Surrogate-model predictions

LaRh2(100)/ScS(100) junction by ML-estimated r2SCAN+rVV10 → work of separation 2 J/m²
PdGa(111)/Nb4O5(201) junction by ML-estimated r2SCAN+rVV10 → work of separation 2 J/m²
Pnma Nb2C(100) on R-3m B(01-12) by ML-estimated r2SCAN+rVV10 (remark: this method failed a lab check: work of separation) → work of separation 4.2 J/m²
Pt(001)/fluorite-type BaF2(111) by ML-estimated r2SCAN+rVV10 (remark: this method failed a lab check: a work of adhesion's change between two substrates) → work of separation 0.6 J/m²
HfC(100)/Cu(111) junction by ML-estimated r2SCAN+rVV10 → work of separation 2.4 J/m²
NdHg(100)/TiAl(110) junction by ML-estimated r2SCAN+rVV10 → work of separation 2.4 J/m²
WC(10-10)/TmIn3(100) junction by ML-estimated r2SCAN+rVV10 → work of separation 3.1 J/m²
Si(110)/GdGaO3(001) junction by ML-estimated r2SCAN+rVV10 → work of separation 2 J/m²
Fm-3m Pt(111) on Fm-3m HoAs(100) by ML-estimated r2SCAN+rVV10 → work of separation 2.9 J/m²
Fm-3m VN(100) on C2/c Ba2ZnO3(001) by ML-estimated r2SCAN+rVV10 (remark: this method failed a lab check: work of separation) → work of separation 1.3 J/m²
Sn(100)/MgI2(01-11) junction by ML-estimated r2SCAN+rVV10 (remark: this method failed a lab check: work of separation) → work of separation 0.3 J/m²
AgScSe2(0001)/BaZnOS(110) junction by ML-estimated r2SCAN+rVV10 → work of separation 1.1 J/m²
TiAl(101)/C-terminated antiperovskite-type Ti3AlC(001) by ML-estimated r2SCAN+rVV10 (remark: this method has passed no lab check, and failed one on pairs that react) → work of separation 3.4 J/m²
YPd3(110)/ZnO(11-20) junction by ML-estimated r2SCAN+rVV10 (remark: this method failed a lab check: work of separation) → work of separation 2 J/m²
TiSi2(001) (Fddd)/SnNb2O6(001) junction by ML-estimated r2SCAN+rVV10 (remark: this method failed a lab check: work of separation) → work of separation 1.7 J/m²
P63/mmc Ta4AlC3(0001) on R-3m Pt2Te3(0001) by ML-estimated r2SCAN+rVV10 → work of separation 2.1 J/m²